Estimated by a model fitted to DFT

WP2(111) grown on TmTl(111); surrogate r2SCAN+rVV10; interface separation energy: 2.8 J/m²
P212121 ZnO2H2(001) on R-3c GaBO3(10-11); surrogate r2SCAN+rVV10; interface separation energy: 1.3 J/m²
AlSb(110) grown on ZnCl2(010); surrogate r2SCAN+rVV10; interface separation energy: 0.8 J/m²
YF3(010) grown on SiC(100) (F-43m); surrogate r2SCAN+rVV10; interface separation energy: 2.1 J/m²
Sb(0001) grown on MgTiO3(0001); surrogate r2SCAN+rVV10 (remark: this method failed a lab check: work of separation); interface separation energy: 0.4 J/m²
R-3m B6O(0001) on I-42d CaGeN2(101); surrogate r2SCAN+rVV10; interface separation energy: 2.4 J/m²
Sr2Ru3O10(10-1) grown on orthorhombic SrZrO3(010); surrogate r2SCAN+rVV10 (remark: this method failed a lab check: work of separation); interface separation energy: 1.8 J/m²
ZnAl2S4(111) grown on cubic ZrO2(111); surrogate r2SCAN+rVV10; interface separation energy: 1.4 J/m²
Pmmn TaNi3(010) on Pm-3m LaMg(110); surrogate r2SCAN+rVV10; interface separation energy: 3.6 J/m²
Sn(100) grown on SrTl(111); surrogate r2SCAN+rVV10; interface separation energy: 1.3 J/m²
ScPt(110) grown on Ta3B2(100); surrogate r2SCAN+rVV10; interface separation energy: 3.5 J/m²
Pt3Ge(112) grown on MoB(001); surrogate r2SCAN+rVV10; interface separation energy: 3.6 J/m²
P63/mmc Tc(0001) on Fm-3m Li3Sb(100); surrogate r2SCAN+rVV10 (remark: this method failed a lab check: work of separation); interface separation energy: 1.9 J/m²
Amm2 BaTiO3(100) on Pm-3m CsPbBr3(100); surrogate r2SCAN+rVV10; interface separation energy: 1.1 J/m²
CoAl(110) in contact with LaGaO3(100) (orthorhombic perovskite structure); surrogate r2SCAN+rVV10 (remark: this method failed a lab check: a work of adhesion's change between two substrates); work of interfacial separation per unit area: 1.7 J/m²
CaF2(111) grown on YI3(0001); surrogate r2SCAN+rVV10; interface separation energy: 0.2 J/m²
YSi(001) grown on CuAu(001); surrogate r2SCAN+rVV10; interface separation energy: 2.9 J/m²
Zr9S2(001) grown on Cr3Si(100); surrogate r2SCAN+rVV10; interface separation energy: 4.1 J/m²
Au(111) grown on Ta2N(10-10); surrogate r2SCAN+rVV10; interface separation energy: 3.1 J/m²
Ni(110) grown on BiSe2(100); surrogate r2SCAN+rVV10 (remark: this method failed a lab check: work of separation); interface separation energy: 2.7 J/m²
Hf2Si(101) grown on MgB2(0001); surrogate r2SCAN+rVV10; interface separation energy: 4.9 J/m²
Fm-3m Pt(111) on Fm-3m PbS(100); surrogate r2SCAN+rVV10 (remark: this method failed a lab check: work of separation); interface separation energy: 1.8 J/m²
NiSi2(111) grown on AgInO2(01-12); surrogate r2SCAN+rVV10 (remark: this method failed a lab check: work of separation); interface separation energy: 1.6 J/m²
MoC(10-10) grown on Rb2CaH4(001); surrogate r2SCAN+rVV10 (remark: this method failed a lab check: work of separation); interface separation energy: 0.4 J/m²